Task: estimate the ML-r²SCAN+rVV10 with HSE06 band edges result for CuAu (101)/Al-ended LiAlO₂ (101) (γ-LiAlO2 type).
Answer: Ec − EF at the interface 3.50 eV

Q: What does ML-r²SCAN+rVV10 with HSE06 band edges give for Sn (100)/HfSiO₄ (100) (zircon type)?
A: The Ec − EF at the interface is 2.50 eV.

Task: estimate the ML-r²SCAN+rVV10 with HSE06 band edges result for Re (0001)/NaTaO₃ (001) (orthorhombic perovskite type).
Answer: Ec − EF at the interface 0.32 eV

Task: estimate the ML-r²SCAN+rVV10 with HSE06 band edges result for Tl(0001) on LiF(110) (rock salt structure).
Answer: Ec − EF at the interface 5.68 eV

Q: What does ML-r²SCAN+rVV10 with HSE06 band edges give for Ag (001)/NaCl (110) (rock salt type)?
A: The Ec − EF at the interface is 2.62 eV.

Task: estimate the ML-r²SCAN+rVV10 with HSE06 band edges result for W (110)/NaTaO₃ (120) (orthorhombic perovskite type).
Answer: Ec − EF at the interface 0.12 eV

Q: What does ML-r²SCAN+rVV10 with HSE06 band edges give for Cd(0001) on MgO(001) (rock salt structure)?
A: The Ec − EF at the interface is 3.58 eV.

Q: What does ML-r²SCAN+rVV10 with HSE06 band edges give for AgMg (110)/GaN (112̄0) (wurtzite type)?
A: The Ec − EF at the interface is 1.30 eV.

Task: estimate the ML-r²SCAN+rVV10 with HSE06 band edges result for Cr (110)/HfGeO₄ (001) (scheelite type).
Answer: Ec − EF at the interface 1.86 eV

Task: estimate the ML-r²SCAN+rVV10 with HSE06 band edges result for Zr (0001)/CuAlO₂ (011̄2) (delafossite type).
Answer: Ec − EF at the interface 1.56 eV

Task: estimate the ML-r²SCAN+rVV10 with HSE06 band edges result for Ca(111) on ZnGa2O4(001) (spinel structure).
Answer: Ec − EF at the interface 0.00 eV

Task: estimate the ML-r²SCAN+rVV10 with HSE06 band edges result for Ni (111)/Zr-ended CaZrO₃ (010) (orthorhombic perovskite type).
Answer: Ec − EF at the interface 2.45 eV

Q: What does ML-r²SCAN+rVV10 with HSE06 band edges give for Ag(001) on MgCO3(10−14) (calcite structure)?
A: The Ec − EF at the interface is 2.45 eV.

Q: What does ML-r²SCAN+rVV10 with HSE06 band edges give for TiAl (101)/HfO₂ (110) (polar orthorhombic hafnia structure)?
A: The Ec − EF at the interface is 1.84 eV.

Task: estimate the ML-r²SCAN+rVV10 with HSE06 band edges result for Fe (110)/Li-ended LiAlO₂ (101) (γ-LiAlO2 type).
Answer: Ec − EF at the interface 2.19 eV

Task: estimate the ML-r²SCAN+rVV10 with HSE06 band edges result for Cd (0001)/KBr (110) (rock salt type).
Answer: Ec − EF at the interface 2.27 eV